Machine-learning estimates, not calculations

{"compound": "SiC", "space_group": "F-43m", "system": "Au migration by the vacancy mechanism, 3C, on C's site, paired with a vacancy of C, charge +1", "method": "ML-estimated DFT (r2SCAN)", "migration barrier [eV]": 5.02}
{"compound": "monoclinic hafnium oxide", "system": "F on the O site neighboring B on the Hf site", "method": "ML-hybrid DFT (HSE06)", "binding energy (positive if they attract) (between neutral defects) [eV]": 5.4}